stack with Po oxide between amorphous SiO2 and amorphous HfO2
functional: ML-DFT-r2SCAN
remark: a learned potential made the glass; this method failed a lab check; the HfO2 is largely crystalline
threshold shift: -0.844 V

Ga2Cu4Sr (I4/mcm, #140)
functional: ML-DFT-r2SCAN
predicted band gap: 0.00 eV